{"formula": "Hf21.9Zr12.2Al3O43.4N19.5 glass", "xc": "ML-r2SCAN", "remark": "a learned potential made the glass", "low-frequency dielectric constant": 23.7}